Estimates, from a fitted model

For each compound: ML-estimated energy gap [eV]; ML-estimated bulk modulus [GPa]; ML-estimated melting point T_m [K]; ML-estimated formation enthalpy [eV/atom]
LiSmS2: 3.04, 49.5, 1700, -2.07
EuI3K: 2.69, 15.4, 870, -1.81
IrAs1.9P0.1: 1.05, 179, 1700, -0.50
Pb0.83Te0.17S: 0.98, 34.2, 970, -0.39
Sn2SbS1.6Se0.4I3: 1.55, 20.4, 680, -0.40
trigonal AlV0.7As0.3O4 (#152): 3.63, 44.9, 1300, -2.65
KScGa2Te3S2: 1.44, 25.5, 1100, -1.10
InAs0.47Sb0.53: 0.12, 53, 940, -0.20
Hg3IO4P: 2.82, 47.9, 860, -1.24
Al4As3P: 2.13, 78, 2000, -0.65
Ba2Ce4In2Hg3S14: 2.19, 54, 1400, -1.62
O16Se4Sr3V2: 2.74, 52, 1200, -2.04
Ho2SnS5: 1.52, 84, 1600, -1.65
monoclinic Ir2K3LiO6 (#12): 0.38, 69, 1200, -1.44
S0.01BaSe0.99: 3.52, 41.5, 2100, -2.33
Bi0.9Na0.1CoS3: 0.66, 48.7, 1100, -0.43
Ga2O14P4Zn: 6.26, 83, 1200, -2.42
F7FeOSm2: 3.49, 94, 1400, -3.66
Be3As1.84P0.16: 1.39, 84, 1700, -0.30
monoclinic Bi0.12Sb0.88I (#12): 0.84, 17.9, 600, -0.25
CdNa2Se2SnTe2: 1.41, 24.3, 950, -0.71
Ga0.2Al0.8Sb: 1.42, 57, 1100, -0.26
Mn0.01Zn0.99MoO4: 3.64, 85, 1300, -1.95
Ag3Ho3S2Tb2Te7: 1.14, 47.6, 1500, -1.33